formula & space group & functional & interband ε$_2$ at 1.5 eV \\
\hline
TiFeCoMoPd3 & Pmmm & ML-r2SCAN & 41 \\
Ca$_3$Au$_2$Si$_4$ & C2/m & ML-r2SCAN & 13 \\
Ba$_6$As$_2$NTe & P2$_1$/c & ML-r²SCAN+rVV10 & 2.0 \\
Au$_2$Zn$_8$Y & C2/m & ML-r2SCAN & 31 \\
Bi$_2$Pd$_2$Zn$_3$Ge & Cm & ML-r2SCAN & 32 \\
LaAuSn$_2$Ge & I4mm & ML-r2SCAN & 31 \\
La3IrIn3Si2 & P-62m & ML-r2SCAN & 24 \\
Sn$_3$O$_5$Te & P2/m & ML-r²SCAN+U & 2.2 \\
LaMn9Cu3 & C2/m & ML-r2SCAN & 28 \\
Mg$_2$Pd$_3$LaGa$_4$ & F$\bar{4}$3m & ML-r2SCAN & 23 \\
SrCa$_2$Co$_4$Bi & Immm & ML-r2SCAN & 17 \\
BaCrInReMo & I4mm & ML-r2SCAN & 23 \\
Nb$_2$InB & R$\bar{3}$m & ML-r2SCAN & 23 \\
Ca$_2$PdIn$_4$Ga$_3$ & P$\bar{4}$m2 & ML-r2SCAN & 26 \\
BaV$_4$Zn$_5$CrIr$_5$ & P4/mmm & ML-r2SCAN & 32 \\
Ga$_4$BiSb$_3$ & Pm$\bar{3}$m & ML-r²SCAN+rVV10 & 37 \\
La$_2$CuBi$_4$PdPt$_2$ & P$\bar{4}$m2 & ML-r2SCAN & 20 \\
Ca$_2$Rh$_2$Ga$_3$ & C2/m & ML-r2SCAN & 18 \\
NbNiPdSn & F$\bar{4}$3m & ML-r2SCAN & 18 \\
Hf3FePd2Sn3 & P-62m & ML-r2SCAN & 24 \\
Fe$_3$Cu$_6$Si$_{12}$AgAu$_2$ & P$\bar{4}$2m & ML-r2SCAN & 28 \\
Zr$_3$Ni$_{12}$Al & P4/mmm & ML-r2SCAN & 50 \\
MgZn$_2$Ga$_8$ & C2/m & ML-r2SCAN & 49 \\
Tb$_4$SbLa$_{15}$ & R$\bar{3}$m & ML-r2SCAN & 32 \\
La$_3$Fe$_3$Ca$_2$In & P$\bar{6}$2m & ML-r2SCAN & 26 \\
As$_4$Co$_3$Zn & P4/nbm & ML-r2SCAN & 24 \\
BiRhTe & Pmn2$_1$ & ML-r2SCAN & 25 \\
BaMgPtGe & R3m & ML-r2SCAN & 16 \\
Hf$_3$Zr$_{12}$Mn$_3$Si$_5$ & P$\bar{3}$ & ML-r2SCAN & 29 \\
La$_5$YAu$_6$ & Immm & ML-r2SCAN & 16 \\
Hf2Zr4Cr12Ge15 & Ibam & ML-r2SCAN & 25 \\
NaCoS & P2$_1$/c & ML-r²SCAN+rVV10 & 9 \\